Surrogate-model predictions

| crystal | method | remark | result |
|---|---|---|---|
| P4/nmm LaCuOSe(102) on P4/nmm SrHCl(001) | estimated r²SCAN+rVV10 | - | work per unit area to separate the interface into two free surfaces 0.61 J/m^2 |
| orthorhombic Ti6Ge5 (010) deposited on cubic NdCd (110) | estimated r²SCAN+rVV10 | - | work per unit area to separate the interface into two free surfaces 2.31 J/m^2 |
| Fd-3m ZrW2(111) on P63/mmc Mg(0001) | estimated r²SCAN+rVV10 | - | work per unit area to separate the interface into two free surfaces 3.54 J/m^2 |
| interface between Ce (001) and rhombohedral perovskite-type LaAlO3 (11−20) | estimated r²SCAN+rVV10 | this method failed a lab check: a work of adhesion's change between two substrates | reversible work per unit area to separate the interface into two free surfaces 2.06 J/m^2 |
| trigonal Te (10-10) deposited on trigonal BaZnO2 (10-10) | estimated r²SCAN+rVV10 | - | work per unit area to separate the interface into two free surfaces 0.67 J/m^2 |
| Im-3m Nb(111) on Fm-3m Co(100) | estimated r²SCAN+rVV10 | - | work per unit area to separate the interface into two free surfaces 4.35 J/m^2 |
| cubic Ti3AlN (110) deposited on cubic Nb3Al2C (110) | estimated r²SCAN+rVV10 | - | work per unit area to separate the interface into two free surfaces 4.22 J/m^2 |
| hexagonal Sr (10-11) deposited on cubic NbC (100) | estimated r²SCAN+rVV10 | - | work per unit area to separate the interface into two free surfaces 1.45 J/m^2 |